the GaN–Er$_{0.7}$Ti$_{0.3}$O$_{1.65}$ interface was studied in ML-r²SCAN with hybrid band edges (remark: a learned potential made the glass; this method failed a lab check; 4f levels left out), where its conduction-band offset (Er$_{0.7}$Ti$_{0.3}$O$_{1.65}$ minus GaN) equals 1.30 eV.
Within ML-r²SCAN with hybrid band edges, the WSe$_2$ monolayer–Ti$_{0.9}$Zr$_{0.1}$O$_2$ interface (remark: a learned potential made the glass; this method failed a lab check) is found to have a conduction-band offset (Ti$_{0.9}$Zr$_{0.1}$O$_2$ minus WSe$_2$) of -0.31 eV.
amorphous Si1O1.71N0.19 on SiGe was studied in ML-r²SCAN with hybrid band edges (remark: a learned potential made the glass; this method failed a lab check), where its conduction-band offset (Si$_1$O$_{1.71}$N$_{0.19}$ minus SiGe) equals 3.45 eV.
amorphous Al2Ti2O7 on monolayer WSe2 was studied in ML-r²SCAN with hybrid band edges (remark: a learned potential made the glass; this method failed a lab check), where its conduction-band offset (Al$_2$Ti$_2$O$_7$ minus WSe$_2$) equals 0.17 eV.
the SiGe–Hf$_{0.9}$Be$_{0.1}$O$_{1.38}$N$_{0.35}$ interface was studied in ML-r²SCAN with hybrid band edges (remark: a learned potential made the glass; this method failed a lab check), where its conduction-band offset (Hf$_{0.9}$Be$_{0.1}$O$_{1.38}$N$_{0.35}$ minus SiGe) equals 1.65 eV.
Within ML-r²SCAN with hybrid band edges, amorphous Sn0.6Si0.4O2 on monolayer MoS2 (remark: a learned potential made the glass; this method failed a lab check) is found to have a conduction-band offset (Sn$_{0.6}$Si$_{0.4}$O$_2$ minus MoS$_2$) of -0.43 eV.
the GaN–Si$_{0.7}$Hf$_{0.3}$O$_{1.22}$P$_{0.52}$ interface was studied in ML-r²SCAN with hybrid band edges (remark: a learned potential made the glass; this method failed a lab check), where its conduction-band offset (Si$_{0.7}$Hf$_{0.3}$O$_{1.22}$P$_{0.52}$ minus GaN) equals 2.56 eV.
amorphous Hf0.7Al0.3O1.85 on Si3Ge was studied in ML-r²SCAN with hybrid band edges (remark: a learned potential made the glass; this method failed a lab check), where its conduction-band offset (Hf$_{0.7}$Al$_{0.3}$O$_{1.85}$ minus Si$_3$Ge) equals 1.91 eV.
Within ML-r²SCAN with hybrid band edges, the Si$_3$Ge–Si$_{0.6}$Ge$_{0.4}$O$_2$ interface (remark: a learned potential made the glass; this method failed a lab check) is found to have a conduction-band offset (Si$_{0.6}$Ge$_{0.4}$O$_2$ minus Si$_3$Ge) of 2.24 eV.
Within ML-r²SCAN with hybrid band edges, after melting in r²SCAN, the InP–Hf$_{0.8}$Dy$_{0.2}$O$_{1.9}$ interface (remark: this method failed a lab check; 4f levels left out) is found to have a conduction-band offset (Hf$_{0.8}$Dy$_{0.2}$O$_{1.9}$ minus InP) of 2.63 eV.
Within ML-r²SCAN with hybrid band edges, the SiGe$_3$–Ge$_{0.9}$P$_{0.1}$O$_{1.76}$N$_{0.2}$ interface (remark: a learned potential made the glass; this method failed a lab check) is found to have a conduction-band offset (Ge$_{0.9}$P$_{0.1}$O$_{1.76}$N$_{0.2}$ minus SiGe$_3$) of 1.15 eV.
Within ML-r²SCAN with hybrid band edges, amorphous Ta1O2.14N0.24 on monolayer WS2 (remark: a learned potential made the glass; this method failed a lab check) is found to have a conduction-band offset (Ta$_1$O$_{2.14}$N$_{0.24}$ minus WS$_2$) of 0.52 eV.